Values estimated by a neural network (not simulated directly):

Zn4CuNi10Sb (P4/mmm, tetragonal); ML-r2SCAN; Debye temperature θ_D 406 K